Estimated by a model fitted to DFT

When the +2 state of mobile interstitial Ba in GeO2 (space group P3121) (α-quartz) is calculated with ML-predicted r2SCAN, the migration barrier is 0.41 eV.

When Zn atom at an interstitial site [+2] in ZrO2 (space group P42/nmc) (tetragonal) is calculated with surrogate r2SCAN, the activation energy for migration is 1.08 eV.

We ran ML-predicted HSE06 on He on interstitial sites, q = 0 in β-Ga2O3 and found that its migration barrier is 0.55 eV.

When interstitial Ca atoms carrying total charge +2 in YOF (space group R-3m) (rhombohedral) is calculated with surrogate r2SCAN, the migration barrier is 1.72 eV.